# ML estimates for materials that may not exist (not calculations)

When antimony on the selenium site (Sb_Se) in Ag2SnTe2Se [Cmc2_1] is calculated with ML-hybrid DFT (HSE06) (remark: further charges may be stable), the acceptor ionization energy (-/0) is 0.28 eV.
We ran ML-r2SCAN+rVV10 on Zn (0001) bonded to pseudobrookite-structured Ta3N5 (011) (remark: this method failed a lab check) and found that its W_sep is 0.81 J/m2.
We ran ML-DFT (r2SCAN) on a neutral oxygen vacancy (V_O) in PbLa3O2 [I4/mmm] (oxygen chemical potential at its upper limit) and found that its formation enthalpy is 6.54 eV.
When Be2GeS4 [I-42m] is calculated with ML-hybrid DFT (HSE06) (remark: without LO-TO splitting), the highest phonon wavenumber at q = 0 (without LO–TO splitting) is 578 cm^-1.
When amorphous Si48C14N38 (ρ = 1.516 g/cm³) is calculated with ML-r2SCAN+rVV10 (remark: a learned potential made the glass), the formation energy E_f is -0.32 eV/atom.
We ran an ML model of a dielectric-dependent hybrid with spin–orbit coupling on β-AlIn0.25Ga0.75O3/β-Ga2O3 on β-Al0.75In0.5Ga0.75O3(−201) (remark: this method failed a lab check) and found that its VBO (β-AlIn0.25Ga0.75O3 − β-Ga2O3) is -0.08 eV.
We ran ML-DFT (r2SCAN) on a neutral N vacancy in LiB3N [P-3m1] (N-rich) and found that its formation enthalpy is 5.38 eV.
We ran ML-DFT (r2SCAN) on a (10-10) slab of Mg2Ni3O8 [P6_3mc] and found that its E_ad of O using r²SCAN is 2.38 eV.
We ran ML-r2SCAN+rVV10 with HSE06 band edges on 1L-SnSe2 on a HfSiS electrode (remark: this method failed a lab check) and found that its Schottky barrier height for electrons is 0.20 eV.
When a largely disordered Sn3Cd electrode on amorphous Al2O3 is calculated with ML-DFT (r2SCAN) (remark: a learned potential made the glass), the rigid work of separation is 0.63 J/m2.
We ran ML-r2SCAN+rVV10 on 1L-PtSe2 on a Ru (11-20) electrode and found that its unrelaxed W_sep is 3.88 J/m2.
When BaNb4O11 [P6_322] is calculated with ML-DFT (r2SCAN), the direction-averaged coefficient of linear thermal expansion (CLTE) at 300 K is 7.7 10⁻⁶/K.
When a (201) slab of Be12Sb7Te2 [C2/m] is calculated with ML-DFT (r2SCAN), the work function φ is 4.64 eV.
We ran ML-DFT (r2SCAN) on a (10-11) slab of Ca3Mo2O9 [R-3c] (from the bulk band edges) and found that its ionization potential is 7.28 eV.
We ran ML-r2SCAN+rVV10 on ZrAl2Te6 [P-31m] and found that its ω_p is 2.43 eV.
When ZnBeSe2 [I-42d] is calculated with ML-DFT (r2SCAN), the ε_inf is 6.02.